| Formula | Space group | System | Theory | Remark | E(+/0) - E_VBM [eV] |
|---|---|---|---|---|---|
| CaS3O10 | P21/c | Si on O's site | ML-r2SCAN with HSE06 band edges | further charges may be stable | 2.86 |